Machine-learning estimates, not calculations

α-MoB (001) on tetragonal BaTe2 (101) by ML-r²SCAN+rVV10 (remark: this method failed a lab check: work of separation) -> work of separation (WoS) 1.53 J/m2
Pt(001) on W2C(111) (ζ-Fe2N structure) by ML-r²SCAN+rVV10 (remark: this method has passed no lab check, and failed one on pairs that react) -> interfacial cleavage energy 4.53 J/m2